## Sb20As10Se21S14 [Cmme, orthorhombic]
ML-HSE06 results
estimated bandgap: 1.15 eV

## intermetallic MgAu8In2 [C2/m, monoclinic]
ML-HSE06 results
estimated bandgap: 0.00 eV

## MgGa24S53 (magnesium gallium sulfide) [Cm, monoclinic]
ML-HSE06 results
estimated bandgap: 2.51 eV

## AsTeO4Br [P4/n, tetragonal]
ML-HSE06 results
estimated bandgap: 3.71 eV

## CoSb2O4 [P42/m, tetragonal]
ML-HSE06 results
estimated bandgap: 3.02 eV

## BaAlO(BO3) [P21/c, monoclinic]
ML-HSE06 results
estimated bandgap: 6.16 eV

## Ca3TeS3 [Cmcm, orthorhombic]
ML-HSE06 results
estimated bandgap: 1.29 eV

## C6H12O14P2Zn [P-1]
ML-HSE06 results
estimated bandgap: 4.76 eV

## Bi3YS6 [P21/c]
ML-DD-r2SCANH with spin-orbit coupling results
estimated bandgap: 1.88 eV

## intermetallic CaHfBi2 [Pna21, orthorhombic]
ML-HSE06 results
estimated bandgap: 0.05 eV

## Sr2MgTeO6 [C2/m, monoclinic]
ML-HSE06 results
estimated bandgap: 4.68 eV

## KTaTe4 [P1]
ML-HSE06 results
estimated bandgap: 0.60 eV

## RbBiSb (rubidium bismuth antimonide) [P-4, tetragonal]
ML-HSE06 results
estimated bandgap: 0.71 eV

## Tl3Sc3HfS8 (thallium scandium hafnium sulfide) [P21/c, monoclinic]
ML-HSE06 results
estimated bandgap: 1.69 eV

## Ca3H8 (calcium hydride) [P-31m, trigonal]
ML-HSE06 results
estimated bandgap: 2.23 eV

## In4CoGe2Br18 [C2/m]
ML-HSE06 results
estimated bandgap: 2.61 eV

## HfGeSe4 [I-42m]
ML-HSE06 results
estimated bandgap: 1.28 eV

## Li2HfPtS5 (lithium hafnium platinum sulfide) [Cc, monoclinic]
ML-HSE06 results
estimated bandgap: 1.86 eV

## Mg2V(HAsO4)2(AsO4)·H2O [C2/c, monoclinic]
ML-HSE06 results
estimated bandgap: 3.62 eV

## Ca4FeHo2O12 (calcium iron holmium oxide) [R-3m, rhombohedral]
ML-HSE06 results
remark: 4f levels left out
estimated bandgap: 0.88 eV

## C8H7KS2 [P21/c, monoclinic]
ML-HSE06 results
estimated bandgap: 3.25 eV

## Sc2Ti3CN4 [Cmcm, orthorhombic]
ML-HSE06 results
estimated bandgap: 0.00 eV

## Sr3PbTe4 (strontium lead telluride) [Pmmm, orthorhombic]
ML-HSE06 with spin-orbit coupling results
estimated bandgap: 1.83 eV

## Ba2AuTiSe5 (barium gold titanium selenide) [Pbcm, orthorhombic]
ML-HSE06 results
estimated bandgap: 0.09 eV

## Ca3YN3 (calcium yttrium nitride) [P63/m, hexagonal]
an ML model of an optimally tuned hybrid with spin-orbit coupling results
estimated bandgap: 1.93 eV

## (NH4)4(ReO3)(HReO3)2·H2O [Fmm2, orthorhombic]
ML-HSE06 results
estimated bandgap: 1.75 eV

## Ba6H6ClCuNO4 [P21/c, monoclinic]
ML-HSE06 results
estimated bandgap: 3.06 eV

## RbK2AlP2 [I-4m2]
ML-HSE06 results
estimated bandgap: 1.57 eV

## CsBi3Se5 (cesium bismuth selenide) [Pnma, orthorhombic]
ML-HSE06 results
estimated bandgap: 1.56 eV

## La3SbI3 [I4132, cubic]
ML-HSE06 results
estimated bandgap: 0.00 eV

## Cu3PSe2S2 [Pmn21, orthorhombic]
ML-GW (G0W0@r2SCAN) results
estimated bandgap: 1.17 eV

## C18H32CdN6O8 [C2, monoclinic]
ML-G0W0 with spin-orbit coupling results
estimated bandgap: 7.89 eV